Estimates, from a fitted model

# ML-estimated fundamental gap [eV]; ML-estimated ΔH_f [eV/atom]; ML-estimated atomic volume [Å³ per atom]; ML-estimated T_m [K]
Ba3Al6Be2Se2S12: 4.07 -1.6 23.2 1478
intermetallic K10Fe3Sn2Bi12: 0.12 -0.32 35.8 792
trigonal TiO1.3Te0.7 (P3121): 0.60 -2.3 17.51 1476
sodium praseodymium gadolinium telluride (NaPr0.96Gd0.04Te2): 1.97 -1.5 33.1 1502
SmCrGeF10: 4.30 -3.2 14.07 935
hafnium zirconium bismuth oxide (HfZrBi2O7): 2.88 -2.6 13.90 1736
Er3AlS5.4O0.6: 2.94 -2.3 20.3 1692
Dy4Ge(SeO)4: 1.59 -2.7 18.57 1746